These calculated values have been blurred a little, so none is exact.

The value we adopt for the approximate hybrid DFT (HSE06) energy of segregation to the interface from within GaAs of Te in place of As at the interface of AlAs on GaAs(001) (1.56×10¹⁴ per cm²) is 0.02 eV.
In this work, the energy of segregation from the bulk for the As-for-Si substitution at plane 4, site 6 (4-fold coordinated by Si) in wide sample 6 of the a-Ti0.50Si0.50-on-Si contact at the approximate r²SCAN (VASP, relaxed) level is -0.3 eV.
According to approximate r²SCAN+rVV10 with HSE06 band edges, the CBO (MoTe2 relative to BiTeI) for a vertical MoTe2/BiTeI heterostructure of monolayers (remark: unreliable, as it has next to no gap) equals about 0.87 eV.
Using approximate PBE0, we find that the (2-/3-) triple acceptor level above the valence band for a Ti_Hf-In_Hf pair in monoclinic hafnia is 6.30 eV.
With approximate r²SCAN (Ansatz, unrelaxed, k points: 4), the energy of segregation from the bulk for the As impurity occupying Si site 9 in the amorphous Ti0.50Si0.50 contact film on Si (sample 1, neighbouring atoms: 6 Ti and 3 Si) is about -0.5 eV.
Modelling orthorhombic BaB2Se6(001) with a rhombohedral BiFeO3(11-20) overlayer with approximate r²SCAN+rVV10 with HSE06 band edges, one finds that the CBO (BiFeO3 relative to BaB2Se6) is about -0.4 eV.
